Estimates from a network trained on simulations for materials that may not exist.

crystal & space group & theory & me* [m₀] \\
\hline
monoclinic Ba2SrTe2WO12 & C2, No. 5 & ML-r²SCAN+U & 1.01 \\
monoclinic KSmP2S6 & P21, No. 4 & ML-r2SCAN & 2.14 \\